Calculated results with some random noise added

1. cubic Sc2O3 [Ia-3], Al on Sc's site next to a vacancy of Sc: approximate HSE06 binding energy Eb (isolated defects minus complex) for Al_Sc[0] + Va_Sc[0] → (Al_Sc-Va_Sc)[0] -0.16 eV
2. cuprous oxide [Pn-3m], Zn–H defect pair (Zn_Cu–H_i): approximate HSE06 (remark: the host may rearrange around H_i(-1)) binding energy Eb (isolated defects minus complex) for Zn_Cu[0] + H_i[−] → (Zn_Cu-H_i)[−] 0.69 eV
3. 4H-silicon carbide, Ti–H defect pair (Ti_Si–H_i): approximate HSE06 binding energy Eb (isolated defects minus complex) for Ti_Si[0] + H_i[−] → (Ti_Si-H_i)[−] 0.7 eV
4. monoclinic ZrO2 [P21/c], Nb on Zr's site next to a vacancy of O: approximate HSE06 binding energy Eb (isolated defects minus complex) for Nb_Zr[0] + Va_O[0] → (Nb_Zr-Va_O)[0] 0.55 eV
5. magnesium oxide, Al–B defect pair (Al_Mg–B_Mg): approximate HSE06 (remark: Al_Mg–B_Mg can rearrange into a lower defect) binding energy Eb (isolated defects minus complex) for Al_Mg[+] + B_Mg[+] → (Al_Mg-B_Mg)[2+] 0.22 eV
6. α-alumina [R-3c], Mg–Zn defect pair (Mg_Al–Zn_Al): approximate HSE06 binding energy Eb (isolated defects minus complex) for Mg_Al[−] + Zn_Al[0] → (Mg_Al-Zn_Al)[−] 0.08 eV
7. silicon, Ge–Pt defect pair (Ge_Si–Pt_Si): approximate HSE06 binding energy Eb (isolated defects minus complex) for Ge_Si[0] + Pt_Si[2+] → (Ge_Si-Pt_Si)[2+] 0.26 eV
8. IGZO [P2/m], Zn–vacancy defect pair (Zn_Ga–Va_Ga), an ordered alloy: approximate HSE06 (remark: Zn_Ga–v_Ga(+1) can rearrange into a lower defect; the host may rearrange around Zn_Ga–v_Ga(+1); the host may rearrange around v_Ga(0); v_Ga can rearrange into a lower defect) binding energy Eb (isolated defects minus complex) for Zn_Ga[+] + Va_Ga[0] → (Zn_Ga-Va_Ga)[+] 1.87 eV
9. cubic yttrium oxide [Ia-3], Hf–Zr defect pair (Hf_Y–Zr_Y): approximate HSE06 binding energy Eb (isolated defects minus complex) for Hf_Y[+] + Zr_Y[+] → (Hf_Y-Zr_Y)[2+] 0.39 eV
10. indium phosphide, N–vacancy defect pair (N_P–Va_In): approximate HSE06 (remark: N_P–v_In(+3) can rearrange into a lower defect; the host may rearrange around N_P–v_In(+3); N_P–v_In can rearrange into a lower defect; v_In(0) can rearrange into a lower defect; the host may rearrange around v_In(0); v_In can rearrange into a lower defect) binding energy Eb (isolated defects minus complex) for N_P[0] + Va_In[0] + 3 h⁺ → (N_P-Va_In)[3+] 1.73 eV
11. disilicon dinitride oxide [Cmc21], B–P defect pair (B_Si–P_Si): approximate HSE06 binding energy Eb (isolated defects minus complex) for neutral defects 5.29 eV
12. beta-gallium oxide [C2/m], Si–vacancy defect pair (Si_Ga–Va_Ga): approximate HSE06 (remark: Si_Ga–v_Ga can rearrange into a lower defect; v_Ga can rearrange into a lower defect) binding energy Eb (isolated defects minus complex) for neutral defects 3.36 eV
13. zirconium silicate [I41/amd], Y–H defect pair (Y_Zr–H_i): approximate HSE06 binding energy Eb (isolated defects minus complex) for neutral defects 5.51 eV
14. CuAu-I ordered In0.5Ga0.5As [P-4m2], Si–Si defect pair (Si_Ga–Si_Ga), an ordered alloy: approximate HSE06 (remark: Si_Ga–Si_Ga(+2) can rearrange into a lower defect) binding energy Eb (isolated defects minus complex) for Si_Ga[+] + Si_Ga[+] → (Si_Ga-Si_Ga)[2+] -0.61 eV
15. gallium phosphide, H–H defect pair (H_i–H_i): approximate HSE06 binding energy Eb (isolated defects minus complex) for neutral defects 2.96 eV
16. gallium nitride, Ca–vacancy defect pair (Ca_Ga–Va_N): approximate HSE06 binding energy Eb (isolated defects minus complex) for Ca_Ga[−] + Va_N[+] → (Ca_Ga-Va_N)[0] 1.28 eV
17. HfZrO4 [Pc], Ga on Hf's site next to Y on Zr's site, an ordered alloy: approximate HSE06 binding energy Eb (isolated defects minus complex) for Ga_Hf[−] + Y_Zr[−] → (Ga_Hf-Y_Zr)[2−] 0.55 eV
18. monoclinic hafnium oxide [P21/c], N–Y defect pair (N_O–Y_Hf): approximate HSE06 (remark: the host may rearrange around N_O–Y_Hf(+5); N_O–Y_Hf(+5) may not be converged; N_O(+5) may not be converged) binding energy Eb (isolated defects minus complex) for N_O[5+] + Y_Hf[0] → (N_O-Y_Hf)[5+] 1.31 eV
19. aluminum nitride, Si–Y defect pair (Si_Al–Y_Al): approximate HSE06 binding energy Eb (isolated defects minus complex) for Si_Al[+] + Y_Al[0] + e⁻ → (Si_Al-Y_Al)[0] 0.3 eV
20. bixbyite In2O3 [Ia-3], Ga on In's site next to Sn on In's site: approximate HSE06 binding energy Eb (isolated defects minus complex) for Fermi level at the host's own trapped hole's level 0.03 eV
21. zinc-blende Si0.5Ge0.5, Sb–vacancy defect pair (Sb_Si–Va_Ge), an ordered alloy: approximate HSE06 (remark: Sb_Si–v_Ge(-2) can rearrange into a lower defect; Sb_Si–v_Ge can rearrange into a lower defect; v_Ge(-3) can rearrange into a lower defect) binding energy Eb (isolated defects minus complex) for Sb_Si[+] + Va_Ge[3−] → (Sb_Si-Va_Ge)[2−] 2.15 eV
22. zinc-blende boron nitride, Mg–H defect pair (Mg_B–H_i): approximate HSE06 binding energy Eb (isolated defects minus complex) for Mg_B[−] + H_i[+] → (Mg_B-H_i)[0] 1.99 eV
23. zinc-blende AlAs [F-43m], Te on As's site next to a vacancy of As: approximate HSE06 (remark: the host may rearrange around Te_As–v_As(-1); Te_As–v_As can rearrange into a lower defect) binding energy Eb (isolated defects minus complex) for Te_As[+] + Va_As[−] + e⁻ → (Te_As-Va_As)[−] 1.09 eV
24. gallium arsenide, Te–vacancy defect pair (Te_As–Va_Ga): approximate HSE06 (remark: v_Ga can rearrange into a lower defect) binding energy Eb (isolated defects minus complex) for neutral defects 2.39 eV